# Properties predicted by machine learning for known or invented materials

Formula	Space group	Functional	Remark	Predicted band gap with spin-orbit coupling [eV]
K2MgHgBr6	P1	ML-r2SCAN+rVV10	-	2.40
CoK2Ni2S4	Fmmm	ML-HSE06	-	2.04
CaHO3	P2_1	ML-HSE06	-	4.07
Cu4InTb	F-43m	ML-r²SCAN	4f levels left out	0.00
CuTiCa2S5	Cmc21	ML-HSE06	-	0.15
AsKSTe	F-43m	ML-HSE06	-	1.49
Ni6AlSb2	P-62m	ML-r²SCAN	-	0.00
Cl10H3Mo3Rb2Sr2	C2	ML-HSE06	-	3.53
C14H13N5O2S	P-1	ML-HSE06	-	2.84
Rh7Ga3B2	Cmmm	ML-r²SCAN	-	0.01
La5Rh2Sn	I4/mcm	ML-r²SCAN	-	0.00
IrMgY2	P4/mmm	ML-r²SCAN	-	0.00
CsNa2Ni2RbSe4	Pnma	ML-HSE06	-	2.00
O12Si2Sr5	C2/m	ML-r2SCAN+U	-	3.87
Zr2TiIr2In3	Amm2	ML-r²SCAN	-	0.00
In2MgPt9	P4/mmm	ML-r²SCAN	-	0.00
F2Na9O20Te4U3	P2/m	ML-r2SCAN+U	-	2.18
La4Sb2N2S	C2/m	ML-HSE06	-	0.13
Ag3Ca2PaSe6	C2/m	ML-HSE06	-	1.88
Ba2CaTe3	Pnnm	ML-r2SCAN+rVV10	-	1.50
AgBr4CsTl2	P2/m	ML-HSE06	-	3.01
NiS10SeTl2Tm6	P-1	ML-HSE06	4f levels left out	1.99
Fr3IO5	P2_13	ML-r2SCANh	-	3.40
In8SnPd7F56	Pc	ML-r²SCAN	-	1.71